Predictions of a model fitted to DFT for materials that may not exist

At the ML-DFT-r2SCAN level, tetragonal LaCoPdRu in P4/mmm shows an E_f of -0.16 eV per atom.